Surrogate-model predictions

- zinc-blende ZnS (space group F-43m), Nb on Zn's site next to interstitial Li: ML-predicted HSE06 (remark: shallow levels aren't counted) trap depth Ec − Et (+/0) 0.93 eV
- GaAs (gallium arsenide), substitutional carbon impurity at the arsenic site adjacent to a substitutional titanium impurity at the gallium site (C_As–Ti_Ga): estimated HSE06 (remark: shallow levels aren't counted) trap depth Ec − Et (0/−) 0.37 eV
- monoclinic hafnia, substitutional carbon impurity at the hafnium site adjacent to a substitutional silicon impurity at the hafnium site (C_Hf–Si_Hf): ML-predicted HSE06 (remark: shallow levels aren't counted) trap depth Ec − Et (4+/3+) 5.63 eV
- zincblende SiGe, substitutional copper impurity at the germanium site adjacent to a substitutional palladium impurity at the germanium site (Cu_Ge–Pd_Ge), atomically ordered alloy: ML-HSE06 (remark: shallow levels aren't counted) trap depth Ec − Et (2−/3−) 0.1 eV